Machine-learning estimates, not calculations

Formula & Symmetry & Case & Theory & Result \\
\hline
monoclinic ZrO$_{2}$ & P2$_{1}$/c, #14 & phosphorus-nitrogen pair (P$_{\mathrm{Zr}}$–N$_{\mathrm{i}}$) & ML-DFT-HSE06 & complex binding energy (positive means attraction) for P$_{\mathrm{Zr}}$[2+] + N$_{\mathrm{i}}$[3+] + h⁺ → (P$_{\mathrm{Zr}}$-N$_{\mathrm{i}}$)[6+] 1.49 eV \\
diamond cubic Si & - & copper-nickel pair (Cu$_{\mathrm{i}}$–Ni$_{\mathrm{i}}$) & ML-predicted DFT-HSE06 & complex binding energy (positive means attraction) for neutral defects 0.18 eV \\
4H-SiC & - & boron-antimony pair (B$_{\mathrm{Si}}$–Sb$_{\mathrm{C}}$) & surrogate DFT-HSE06 & complex binding energy (positive means attraction) for B$_{\mathrm{Si}}$[0] + Sb$_{\mathrm{C}}$[+] → (B$_{\mathrm{Si}}$-Sb$_{\mathrm{C}}$)[+] 2.26 eV \\
m-HfO$_{2}$ & - & fluorine-manganese pair (F$_{\mathrm{O}}$–Mn$_{\mathrm{i}}$) & surrogate DFT-HSE06 & complex binding energy (positive means attraction) for neutral defects 1.62 eV \\